Predictions of a model fitted to DFT for real and hypothetical materials (not first-principles results)

We ran ML-HSE on PtRb4S (P4/mmm) and found that its estimated lowest direct bandgap is 2.1 eV.
When BiCaNa (Pnma) is calculated with ML-r²SCAN+rVV10, the estimated lowest direct bandgap is 1.2 eV.
We ran ML-HSE on C2H8I2N2Zn (Ima2) and found that its estimated lowest direct bandgap is 4.8 eV.
We ran ML-HSE on CaMo4O8 (C2/m) and found that its estimated lowest direct bandgap is 1.1 eV.
When WSe6KCl6 (P-1) is calculated with ML-r²SCAN+rVV10, the estimated lowest direct bandgap is 0.8 eV.
When Ce2LiRbS4 (Cmcm) is calculated with ML-HSE, the estimated lowest direct bandgap is 2.5 eV.
We ran ML-HSE on TiPbRa2O6 (P2_1/c) and found that its estimated lowest direct bandgap is 2.6 eV.
We ran ML-r²SCAN on MnGa4O8 (P1) and found that its estimated lowest direct bandgap is 2.0 eV.
We ran ML-r²SCAN+U on CoCdTlRbF6 (P3m1) and found that its estimated lowest direct bandgap is 3.6 eV.
We ran ML-r²SCAN+rVV10 on GaBeCuS3 (P2_1) and found that its estimated lowest direct bandgap is 2.2 eV.
When Pt2ZrCs12O12 (P-1) is calculated with ML-r²SCAN+rVV10, the estimated lowest direct bandgap is 0.5 eV.
We ran ML-HSE on Y3Al3SiS8 (P222) and found that its estimated lowest direct bandgap is 1.2 eV.